Properties predicted by machine learning for possibly hypothetical materials (not simulated directly).

With ML-r2SCAN meta-GGA, we obtain for tetragonal Dy3Th4Fe14Ge6Rh6 (space group I4/mmm, no. 139) an αs (opaque sample) of 44 %. Calculations on tetragonal NbCuSi (space group I4/mmm, no. 139) with ML-r2SCAN meta-GGA yield an αs (opaque sample) of 45 %. With ML-r2SCAN meta-GGA, we obtain for Ba6Li4La2Sc9Ag3 (space group P2/c) an αs (opaque sample) of 41 %. Calculations on Li3Zr4Al20Si5 (space group P63/mcm) with ML-r2SCAN+rVV10 yield an αs (opaque sample) of 31 %. With ML-r2SCAN meta-GGA, we obtain for tetragonal Ni4ZrMg5 (space group P4/mmm, no. 123) an αs (opaque sample) of 34 %. With ML-r2SCAN meta-GGA, we obtain for tetragonal CaMg4Rh2 (space group P4_2/mnm, no. 136) an αs (opaque sample) of 34 %. Calculations on rhombohedral Li6Ca3MgCd2Pd12 (space group R3m, no. 160) with ML-r2SCAN meta-GGA yield an αs (opaque sample) of 36 %. With ML-r2SCAN meta-GGA, we obtain for orthorhombic Nb4Cr3Ru (space group Pmmm, no. 47) an αs (opaque sample) of 38 %. Calculations on Ca3Mg4 (space group I4/mmm) with ML-r2SCAN meta-GGA yield an αs (opaque sample) of 23 %. Calculations on HfGeAu4 (space group I4/mcm) with ML-r2SCAN meta-GGA yield an αs (opaque sample) of 41 %. Calculations on orthorhombic MgGa10Pt (space group Immm, no. 71) with ML-r2SCAN meta-GGA yield an αs (opaque sample) of 21 %. With ML-r2SCAN meta-GGA, we obtain for LaCa (space group Fm-3m) an αs (opaque sample) of 35 %. Calculations on tetragonal Cr3RhIr4 (space group I4/mmm, no. 139) with ML-r2SCAN meta-GGA yield an αs (opaque sample) of 31 %. Calculations on tetragonal CaIn2GaAl (space group I-4m2, no. 119) with ML-r2SCAN meta-GGA yield an αs (opaque sample) of 37 %. Calculations on trigonal LaCo2CuGe2 (space group P3m1, no. 156) with ML-r2SCAN meta-GGA yield an αs (opaque sample) of 47 %. Calculations on monoclinic Rh7Zn (space group Pm, no. 6) with ML-r2SCAN meta-GGA yield an αs (opaque sample) of 20 %.